Surrogate-model predictions

Calculations on silicon-vacancy-assisted migration of silicon-site hafnium in cubic silicon carbide [#216] (3C, charge state +1) with estimated DFT (r2SCAN) yield a migration barrier of 5.88 eV. Calculations on lanthanum interstitial migration in cubic calcium fluoride [#225] (fluorite-type, charge state +3) with estimated DFT (r2SCAN) yield a migration barrier of 3.08 eV.